{"formula": "ordered Cs0.5K0.5FeMo2O8", "sg": "P-1, no. 2", "xc": "ML-r2SCAN+U", "CB1–CB2 separation [eV]": 0.03}
{"formula": "C16H20O2", "sg": "C222_1, no. 20", "xc": "ML-r2SCAN+rVV10", "CB1–CB2 separation [eV]": 0.01}
{"formula": "MgZn2Se3", "sg": "Cc", "xc": "ML-r2SCAN+rVV10", "CB1–CB2 separation [eV]": 1.13}
{"formula": "ZnP2Se6", "sg": "P2_12_12_1, no. 19", "xc": "ML-r²SCAN", "CB1–CB2 separation [eV]": 0.01}
{"formula": "BiPaS4", "sg": "P21/c", "xc": "ML-r2SCAN+rVV10", "CB1–CB2 separation [eV]": 0.01}
{"formula": "NaNbOCl4", "sg": "C2", "xc": "ML-r2SCAN+rVV10", "CB1–CB2 separation [eV]": 0.51}
{"formula": "CsLiHoBr5", "sg": "C2/c", "xc": "ML-r2SCAN+rVV10", "CB1–CB2 separation [eV]": 0.07}
{"formula": "PbBiNbO5", "sg": "C2/m, no. 12", "xc": "ML-r²SCAN", "CB1–CB2 separation [eV]": 0.51}
{"formula": "CsP3O8", "sg": "P-3, no. 147", "xc": "ML-r²SCAN", "CB1–CB2 separation [eV]": 1.37}
{"formula": "Ca4CeS6", "sg": "R-3c, no. 167", "xc": "ML-r2SCAN+rVV10", "CB1–CB2 separation [eV]": 0.01}
{"formula": "C8HKN4O2", "sg": "P2_1/c, no. 14", "xc": "ML-r2SCAN+rVV10", "CB1–CB2 separation [eV]": 0.01}
{"formula": "InIrCl6", "sg": "C2, no. 5", "xc": "ML-r2SCAN+rVV10", "CB1–CB2 separation [eV]": 0.10}
{"formula": "Pb2SnTiO6", "sg": "R3, no. 146", "xc": "ML-r²SCAN", "CB1–CB2 separation [eV]": 0.17}
{"formula": "Cs3SnH6", "sg": "Fm-3m", "xc": "ML-r²SCAN", "CB1–CB2 separation [eV]": 1.35}
{"formula": "Rb2PdCl3F", "sg": "Amm2", "xc": "ML-r2SCAN+rVV10", "CB1–CB2 separation [eV]": 3.85}
{"formula": "K2NbTl2CoS5", "sg": "Fddd", "xc": "ML-r2SCAN+rVV10", "CB1–CB2 separation [eV]": 0.07}
{"formula": "C15H15Br2Cu2N3O3", "sg": "P-1, no. 2", "xc": "ML-r2SCAN+rVV10", "CB1–CB2 separation [eV]": 0.05}
{"formula": "Cs4RbCoO2Se", "sg": "P4/mmm, no. 123", "xc": "ML-r2SCAN+rVV10", "CB1–CB2 separation [eV]": 0.21}
{"formula": "TlTiO(AsO4)", "sg": "C2, no. 5", "xc": "ML-r²SCAN", "CB1–CB2 separation [eV]": 0.20}
{"formula": "Ge14H18BrClO3", "sg": "P-1", "xc": "ML-r2SCAN+rVV10", "CB1–CB2 separation [eV]": 0.12}
{"formula": "CuC3N7H4", "sg": "P-1", "xc": "ML-r²SCAN", "CB1–CB2 separation [eV]": 0.37}
{"formula": "ordered Cs1.5K0.5AuSb", "sg": "Pm, no. 6", "xc": "ML-r2SCAN+rVV10", "CB1–CB2 separation [eV]": 0.36}
{"formula": "Mg2TaPt3Sb3", "sg": "Cc, no. 9", "xc": "ML-r²SCAN", "CB1–CB2 separation [eV]": 0.33}
{"formula": "Al2VAsO8", "sg": "Pnna", "xc": "ML-r²SCAN", "CB1–CB2 separation [eV]": 0.11}
{"formula": "GeSe", "sg": "P3m1", "xc": "ML-r2SCAN+rVV10", "CB1–CB2 separation [eV]": 1.47}
{"formula": "Ba2Sr2Bi2O", "sg": "I4/mmm, no. 139", "xc": "ML-r2SCAN+rVV10", "CB1–CB2 separation [eV]": 0.73}
{"formula": "CsZnGaC4Se3N6", "sg": "C2/c, no. 15", "xc": "ML-r2SCAN+rVV10", "CB1–CB2 separation [eV]": 0.02}
{"formula": "Se5H5OAs3", "sg": "Cm, no. 8", "xc": "ML-r2SCAN+rVV10", "CB1–CB2 separation [eV]": 0.35}
{"formula": "C12H12ClF3O", "sg": "P-1, no. 2", "xc": "ML-r2SCAN+rVV10", "CB1–CB2 separation [eV]": 0.08}
{"formula": "Cs9Rb2Br11", "sg": "C2/m, no. 12", "xc": "ML-r2SCAN+rVV10", "CB1–CB2 separation [eV]": 0.68}
{"formula": "RbYSe2", "sg": "R-3m, no. 166", "xc": "ML-r²SCAN", "CB1–CB2 separation [eV]": 2.02}
{"formula": "GaAl2P3", "sg": "P3m1, no. 156", "xc": "ML-r²SCAN", "CB1–CB2 separation [eV]": 0.10}